Surrogate-model predictions

{"compound": "Pd₇Se₂(101̄)/KLaO₂(101̄4) junction", "method": "surrogate r²SCAN+rVV10", "remark": "this method failed a lab check: work of separation", "separation work [J m⁻²]": 1.04}
{"compound": "ZrTe₃(001)/ZrB₂(112̄0) junction", "method": "surrogate r²SCAN+rVV10", "separation work [J m⁻²]": 1.23}
{"compound": "P213 PtAl(111) on R-3m RbSmO2(0001)", "method": "surrogate r²SCAN+rVV10", "remark": "this method failed a lab check: work of separation", "separation work [J m⁻²]": 0.72}
{"compound": "tetragonal BaTiO₃(110)/CaO(100) junction", "method": "surrogate r²SCAN+rVV10", "separation work [J m⁻²]": 0.75}
{"compound": "Pt₂Te₃(0001)/rhombohedral GeTe(112̄0) junction", "method": "surrogate r²SCAN+rVV10", "remark": "this method failed a lab check: work of separation", "separation work [J m⁻²]": 0.38}
{"compound": "P63/mmc Er(0001) on P63/mmc ZrNi3(10-11)", "method": "surrogate r²SCAN+rVV10", "separation work [J m⁻²]": 4.15}
{"compound": "PdSb₂(111)/PbBr₂(001) junction", "method": "surrogate r²SCAN+rVV10", "remark": "this method failed a lab check: work of separation", "separation work [J m⁻²]": 0.82}
{"compound": "Pd(001) on TiC(001) (rock salt structure)", "method": "surrogate r²SCAN+rVV10", "remark": "this method has passed no lab check, and failed one on pairs that react", "ideal work of separation (W_sep) [J m⁻²]": 2.92}
{"compound": "NbSi₂(0001)/Pd(001) interface", "method": "surrogate r²SCAN+rVV10", "remark": "this method has passed no lab check, and failed one on pairs that react", "ideal work of separation (W_sep) [J m⁻²]": 4.45}
{"compound": "Pd₃B(001)/Ti₂GaN(101̄0) junction", "method": "surrogate r²SCAN+rVV10", "separation work [J m⁻²]": 2.38}
{"compound": "VB(111)/TaNi₃(100) junction", "method": "surrogate r²SCAN+rVV10", "separation work [J m⁻²]": 4.7}
{"compound": "Pnma Cs2S(101) on P4/mmm K2PtCl4(201)", "method": "surrogate r²SCAN+rVV10", "separation work [J m⁻²]": 0.4}
{"compound": "Fd-3m ZrMo2(100) on I41md NbAs(001)", "method": "surrogate r²SCAN+rVV10", "separation work [J m⁻²]": 4.37}
{"compound": "HoS(100)/Ag₂BaS₂(0001) junction", "method": "surrogate r²SCAN+rVV10", "remark": "this method failed a lab check: work of separation", "separation work [J m⁻²]": 1.16}
{"compound": "C2/m BiSe2(100) on Pnnm In4Se3(010)", "method": "surrogate r²SCAN+rVV10", "separation work [J m⁻²]": 0.44}
{"compound": "VIr₃(110)/LiGa(110) junction", "method": "surrogate r²SCAN+rVV10", "separation work [J m⁻²]": 3.81}
{"compound": "Y₅Ge₃(0001)/CaAgAs(101̄0) junction", "method": "surrogate r²SCAN+rVV10", "remark": "this method failed a lab check: work of separation", "separation work [J m⁻²]": 2.24}
{"compound": "MoB₂(101̄4)/Ga(100) junction", "method": "surrogate r²SCAN+rVV10", "separation work [J m⁻²]": 2.15}
{"compound": "P63/mmc ScTe(10-10) on R-3m Sr2NI(0001)", "method": "surrogate r²SCAN+rVV10", "remark": "this method failed a lab check: work of separation", "separation work [J m⁻²]": 0.56}
{"compound": "B-terminated TaB₂(0001)/Cr(110) interface", "method": "surrogate r²SCAN+rVV10", "remark": "this method has passed no lab check, and failed one on pairs that react", "ideal work of separation (W_sep) [J m⁻²]": 4.65}
{"compound": "MoB(110)/Zr(0001) interface", "method": "surrogate r²SCAN+rVV10", "remark": "this method has passed no lab check, and failed one on pairs that react", "ideal work of separation (W_sep) [J m⁻²]": 4.38}
{"compound": "hexagonal La(0001)/cubic ZrO₂(111) junction", "method": "surrogate r²SCAN+rVV10", "remark": "this method failed a lab check: work of separation", "separation work [J m⁻²]": 1.62}
{"compound": "P63/mmc Hf(10-11) on C2/m NbTe2(10-1)", "method": "surrogate r²SCAN+rVV10", "separation work [J m⁻²]": 2.22}
{"compound": "FePd(001)/Ti₂AlN(101̄0) junction", "method": "surrogate r²SCAN+rVV10", "separation work [J m⁻²]": 3.67}